CaRu2Pd2 in I4/mmm
functional: ML-r²SCAN
shear modulus: 53 GPa

TlLaSe2 in R-3m
functional: ML-r²SCAN
shear modulus: 19.9 GPa

Np2O2Te in Pm-3n
functional: ML-r²SCAN
shear modulus: 46.4 GPa

LiBeAs in R3m
functional: ML-r²SCAN
shear modulus: 56 GPa